Approximate values from a learned model for materials that may not exist (not calculations).

| Crystal | Functional | Remark | φBn [eV] |
|---|---|---|---|
| P6/mmm MgB2 (10-11)/Pnnm RuSb2 (101) stack | ML-r2SCAN+rVV10 with HSE06 band edges | this method failed a lab check | 0.27 |
| R3m NiS (11-20)/Pa-3 MgSe2 (100) stack | ML-r2SCAN+rVV10 with HSE06 band edges | this method failed a lab check | 1.82 |
| Pmmn Ag3Sn (100)/Pbca PdS2 (001) stack | ML-r2SCAN+rVV10 with HSE06 band edges | this method failed a lab check | 0.25 |
| Fm-3m YSb(100) on Pmc21 AlGaN2(010) [wurtzite (10-10)] | ML-r2SCAN+rVV10 with HSE06 band edges | this method failed a lab check | 1.92 |
| Immm Nb3B4 (011)/F-43m CuBr (110) stack | ML-r2SCAN+rVV10 with HSE06 band edges | this method failed a lab check | 1.04 |
| P6_3/mmc Er (0001)/Fm-3m Li2Te (110) stack, lattice match 3 | ML-r2SCAN+rVV10 with HSE06 band edges | this method failed a lab check; 4f levels left out | 0.53 |
| P-62m TaN (11-20)/Pm-3m CsBr (110) stack, lattice match 2 | ML-r2SCAN+rVV10 with HSE06 band edges | this method failed a lab check | 4.24 |
| Im-3m Li (110)/Pnma BiCuS2 (001) stack | ML-r2SCAN+rVV10 with HSE06 band edges | this method failed a lab check | -0.04 |
| R-3m Pt3Te4 (0001)/P-3m1 CaMg2As2 (0001) stack | ML-r2SCAN+rVV10 with HSE06 band edges | this method failed a lab check | 1.79 |
| R-3m Bi3Se4 (0001)/Fm-3m SrO (100) stack | ML-r2SCAN+rVV10 with HSE06 band edges | this method failed a lab check | 3.87 |
| Fm-3m La (111)/Pn-3m SiC2N4 (111) stack | ML-r2SCAN+rVV10 with HSE06 band edges | this method failed a lab check | 1.88 |
| I4_1md NbAs (001)/Fddd Sc2S3 (001) stack | ML-r2SCAN+rVV10 with HSE06 band edges | this method failed a lab check | 0.25 |
| Pnma PtSi (100)/I4_1/amd ThCl4 (001) stack | ML-r2SCAN+rVV10 with HSE06 band edges | this method failed a lab check | 1.55 |
| P4_2/mnm RuO2 (110)/P4/nmm NdSF (001) stack | ML-r2SCAN+rVV10 with HSE06 band edges | this method failed a lab check; 4f levels left out | 0.71 |
| Fm-3m Ir(111) on F-43m GaP(110) | ML-r2SCAN+rVV10 with HSE06 band edges | this method failed a lab check | 0.98 |
| Pm-3m LaCd (100)/Ia-3d Y3Al5O12 (110) stack | ML-r2SCAN+rVV10 with HSE06 band edges | this method failed a lab check | 1.11 |
| Pnma Ni2Ge (001)/Pmc2_1 ScAlN2 (010) [wurtzite (10-10)] stack | ML-r2SCAN+rVV10 with HSE06 band edges | this method failed a lab check | 2.27 |
| Fm-3m Pb(111) on P-421m BaSe3(001), fit 2 | ML-r2SCAN+rVV10 with HSE06 band edges | this method failed a lab check | 0.42 |
| Fm-3m TiN (100)/I-42d CuInTe2 (110) stack | ML-r2SCAN+rVV10 with HSE06 band edges | this method failed a lab check | 0.49 |
| Pm-3m ErMg (100)/Fm-3m CaS (100) stack | ML-r2SCAN+rVV10 with HSE06 band edges | this method failed a lab check; 4f levels left out | 0.20 |
| Fm-3m YB12 (110)/F-43m BP (100) stack | ML-r2SCAN+rVV10 with HSE06 band edges | this method failed a lab check | 1.13 |
| P63/mmc Cd(0001) on Pca21 ZrO2(110) | ML-r2SCAN+rVV10 with HSE06 band edges | this method failed a lab check | 1.72 |
| P42/mnm MoO2(001) on F-43m AlP(110) | ML-r2SCAN+rVV10 with HSE06 band edges | this method failed a lab check | 1.10 |
| Pnma PtSi (101)/Fd-3m La2Hf2O7 (110) stack | ML-r2SCAN+rVV10 with HSE06 band edges | this method failed a lab check | 2.57 |